A fitted model's guesses for real and hypothetical materials (not simulated directly).

| crystal | theory | density [g/cm³] |
|---|---|---|
| non-crystalline gallium-germanium-antimony-sulfur (8 at.% Ga, 3 at.% Ge, 12 at.% Sb and 77 at.% S) | an ML model of a learned potential | 2.92 |
| non-crystalline Al-Mg-Si-O (cation ratio Al:Mg:Si = 45:42:13) | an ML model of a learned potential | 2.80 |
| non-crystalline Si25.9Y9.6O61.3N3.2 | an ML model of a learned potential | 3.06 |
| non-crystalline arsenic-antimony-tellurium (35 at.% As, 34 at.% Sb and 31 at.% Te) | an ML model of a learned potential | 5.76 |
| amorphous As49Ta39Al12 oxynitride with 36% N | an ML model of a learned potential | 5.63 |
| non-crystalline Si30.7Ti2.4Al1.7O57.3N7.8 | an ML model of a learned potential | 2.36 |
| non-crystalline germanium-antimony-selenium-sulfur (15 at.% Ge, 14 at.% Sb, 56 at.% Se and 15 at.% S) | an ML model of a learned potential | 4.17 |
| amorphous Sb59Se30Te11 | an ML model of a learned potential | 5.77 |
| non-crystalline gallium-arsenic-antimony-selenium (7 at.% Ga, 27 at.% As, 19 at.% Sb and 47 at.% Se) | an ML model of a learned potential | 4.88 |
| non-crystalline gallium-silicon-selenium (9 at.% Ga, 42 at.% Si and 49 at.% Se) | an ML model of a learned potential | 3.55 |
| non-crystalline gallium-germanium-arsenic-antimony (9 at.% Ga, 7 at.% Ge, 77 at.% As and 7 at.% Sb) | an ML model of a learned potential | 4.82 |
| amorphous Al96Ti4 oxide | an ML model of a learned potential | 2.97 |
| non-crystalline germanium-silicon-antimony-selenium-sulfur (10 at.% Ge, 21 at.% Si, 14 at.% Sb, 31 at.% Se and 24 at.% S) | an ML model of a learned potential | 3.35 |
| non-crystalline Mg-Al-La-O (cation ratio Mg:Al:La = 52:45:3) | an ML model of a learned potential | 3.07 |
| non-crystalline silicon-antimony-tellurium (13 at.% Si, 9 at.% Sb and 78 at.% Te) | an ML model of a learned potential | 5.29 |
| non-crystalline silicon-arsenic-selenium (51 at.% Si, 13 at.% As and 36 at.% Se) | an ML model of a learned potential | 3.40 |
| non-crystalline arsenic-tellurium-selenium (11 at.% As, 72 at.% Te and 17 at.% Se) | an ML model of a learned potential | 5.50 |
| amorphous Si82Ta18 oxide | an ML model of a learned potential | 3.07 |
| non-crystalline gallium-germanium-arsenic-tellurium-selenium (11 at.% Ga, 4 at.% Ge, 8 at.% As, 19 at.% Te and 58 at.% Se) | an ML model of a learned potential | 4.65 |
| amorphous Si52Al42La6 oxide | an ML model of a learned potential | 2.70 |
| non-crystalline Al-doped SiO2 (14 cation % Al) | an ML model of a learned potential | 2.22 |
| non-crystalline Sr-Al-Si-O (cation ratio Sr:Al:Si = 38:35:27) | an ML model of a learned potential | 3.40 |
| non-crystalline Si21.6Mg18.4O56.3N3.6 | an ML model of a learned potential | 2.63 |
| non-crystalline AsSbTe8 | an ML model of a learned potential | 5.89 |